Approximate values: calculated results with some random noise added.

If you need the band offset shift (Ge − Si0.25Ge0.75) for interstitial oxygen at the interface of germanium grown on (001)-oriented Si0.25Ge0.75 (1.59×10¹⁴ atoms/cm²) (remark: the alloy is an ordered stand-in), approximate HSE06 gives about -0.1 eV.
The approximate HSE06 prediction for the shift of the VBO and CBO (AlAs − GaAs) of O in place of As at the interface of AlAs on GaAs(001) (1.56×10¹⁴ per cm²) (remark: a nearly equal site gives another shift) is about 0.01 eV.
Approximate r2SCAN puts the shift of the VBO and CBO (In0.5Ga0.5As − InP) for a substitutional N impurity (As or P site) at the In0.5Ga0.5As/InP(001) interface (1.43×10¹⁴ atoms/cm²) at 0.0 eV.
Modelling a substitutional N impurity (As or P site) at the In0.5Al0.5As/InP(001) interface (0.72×10¹⁴ atoms/cm²) with approximate r2SCAN, one finds that the shift of the VBO and CBO (In0.5Al0.5As − InP) is 0.0 eV.
[approximate HSE06] The shift of the VBO and CBO (In0.5Al0.5P − In0.5Ga0.5P) for As_P at the In0.5Al0.5P/In0.5Ga0.5P(001) interface (1.55×10¹⁴ atoms/cm²) is about -0.01 eV.
Question: For Bi_P at the In0.5Al0.5P/In0.5Ga0.5P(001) interface (1.55×10¹⁴ atoms/cm²), what is the shift of the VBO and CBO (In0.5Al0.5P − In0.5Ga0.5P) in approximate r2SCAN? Answer: about 0.01 eV.
The approximate r2SCAN value of the change in ΔEv and ΔEc (Si0.75Ge0.25 − Si) for C in place of Ge or Si at the interface of Si0.75Ge0.25 on Si(110) (1.19×10¹⁴ per cm²) (remark: the alloy is an ordered stand-in) is about 0.00 eV.
For the shift of the VBO and CBO (In0.5Ga0.5P − GaAs) for a substitutional N impurity (As or P site) at the In0.5Ga0.5P/GaAs(001) interface (1.56×10¹⁴ atoms/cm²), the approximate HSE06 value is about 0.00 eV.
System: Cl as an interstitial at the interface of In0.5Ga0.5As on InP(001) (1.43×10¹⁴ per cm²) (remark: a nearly equal site gives another shift); functional: approximate HSE06; shift of the VBO and CBO (In0.5Ga0.5As − InP): about -0.1 eV.
Applied to Sc in place of Ga or In at the interface of In0.5Ga0.5P on GaAs(001) (1.56×10¹⁴ per cm²), approximate HSE06 gives the shift of the VBO and CBO (In0.5Ga0.5P − GaAs) as about 0.0 eV.
At the approximate HSE06 level, the change in the band-edge discontinuities (Ge side minus Si side) for Sn replacing Ge or Si at the interface between Ge and the Si(110) substrate (1.59×10¹⁴ atoms/cm²) is 0.0 eV.
Based on approximate r2SCAN, the change in ΔEv and ΔEc (Si0.75Ge0.25 − Si) for the Si0.75Ge0.25/Si(001) heterostructure with an interfacial Ge or Si atom replaced by C (0.42×10¹⁴ atoms/cm²) (remark: the alloy is an ordered stand-in) is estimated at about 0.0 eV.
Note that the approximate HSE06 change in ΔEv and ΔEc (Si0.5Ge0.5 − Si) for Pb in place of Ge or Si at the interface of Si0.5Ge0.5 on Si(111) (1.95×10¹⁴ per cm²) (remark: the alloy is an ordered stand-in) is about 0.0 eV.
The predicted change in the band-edge discontinuities (Ge side minus Si side) for interstitial O at the Ge/Si(111) interface (1.95×10¹⁴ atoms/cm²), using approximate r2SCAN, is about -0.02 eV.
Density functional theory with approximate r2SCAN puts the shift of the VBO and CBO (AlAs − GaAs) for Sb_As at the AlAs/GaAs(001) interface (0.78×10¹⁴ atoms/cm²) at about 0.00 eV.
Question: For N_As at the Al0.25Ga0.75As/GaAs(001) interface (0.78×10¹⁴ atoms/cm²), what is the shift of the VBO and CBO (Al0.25Ga0.75As − GaAs) in approximate r2SCAN? Answer: about 0.03 eV.
According to approximate r2SCAN, the change in ΔEv and ΔEc (Si0.5Ge0.5 − Si) for the Si0.5Ge0.5/Si(111) heterostructure with an interfacial Ge or Si atom replaced by Pb (0.65×10¹⁴ atoms/cm²) (remark: the alloy is an ordered stand-in) equals about 0.0 eV.
The approximate r2SCAN number for the shift of the VBO and CBO (In0.5Al0.5As − In0.5Ga0.5As) of Bi_As at the In0.5Al0.5As/In0.5Ga0.5As(001) interface (0.72×10¹⁴ atoms/cm²) is 0.0 eV.
